compound; functional; Schottky barrier to the conduction band [eV]
CuZn(110)/MgO(001) interface; ML-r2SCAN+rVV10 with HSE06 band edges; 3.98
Ba(110) on SrHfO3(001) (orthorhombic perovskite structure); ML-r2SCAN+rVV10 with HSE06 band edges; 0.85
Rh(111)/ZnTiO3(0001) interface; ML-r2SCAN+rVV10 with HSE06 band edges; 2.24
Bi(0001) on Al2SiO5(101) (andalusite structure); ML-r2SCAN+rVV10 with HSE06 band edges; 2.72
Sb(0001)/Hf-terminated SrHfO3(010) interface; ML-r2SCAN+rVV10 with HSE06 band edges; 3.36
Pd(111)/SrO(001) interface; ML-r2SCAN+rVV10 with HSE06 band edges; 2.85
Os(0001)/SrO(001) interface; ML-r2SCAN+rVV10 with HSE06 band edges; 2.77
Co(0001)/KCl(001) interface; ML-r2SCAN+rVV10 with HSE06 band edges; 2.78
TiN(001)/CaCO3(10−14) interface; ML-r2SCAN+rVV10 with HSE06 band edges; 2.23
Ce(001) on TiO2(110) (rutile structure); ML-r2SCAN+rVV10 with HSE06 band edges; 0.25
Cu3Au(111)/rutile-type SiO2(110) interface; ML-r2SCAN+rVV10 with HSE06 band edges; 3.37
Cu(111)/TeO2(101) interface; ML-r2SCAN+rVV10 with HSE06 band edges; 1.52
Al3Sc(111) on HfO2(101) (tetragonal zirconia structure); ML-r2SCAN+rVV10 with HSE06 band edges; 1.87
W(110)/BaWO4(001) interface; ML-r2SCAN+rVV10 with HSE06 band edges; 1.81
Tl(0001)/MgWO4(−111) interface; ML-r2SCAN+rVV10 with HSE06 band edges; 0.41
Ru(0001)/Li2O(111) interface; ML-r2SCAN+rVV10 with HSE06 band edges; 5.19
In(101) on LiCl(001) (rock salt structure); ML-r2SCAN+rVV10 with HSE06 band edges; 3.65
Pb(111) on In2O3(0001) (corundum structure); ML-r2SCAN+rVV10 with HSE06 band edges; -0.31
Sb(0001)/LaPO4(001) interface; ML-r2SCAN+rVV10 with HSE06 band edges; 3.46
Ru(0001)/NaF(001) interface; ML-r2SCAN+rVV10 with HSE06 band edges; 4.35
Ga(010)/ZnWO4(010) interface; ML-r2SCAN+rVV10 with HSE06 band edges; 0.47
Cu(001)/Ca-terminated CaTiO3(010) interface; ML-r2SCAN+rVV10 with HSE06 band edges; 0.96
La(111)/ScN(001) interface; ML-r2SCAN+rVV10 with HSE06 band edges; -0.42
Nb(110) on KMgF3(110) (cubic perovskite structure); ML-r2SCAN+rVV10 with HSE06 band edges; 2.80